A fitted model's guesses for possibly hypothetical materials (not simulated directly).

According to ML-DFT-r2SCAN, V3MoC3 [Cmcm] has a R at λ = 550 nm of 55 %.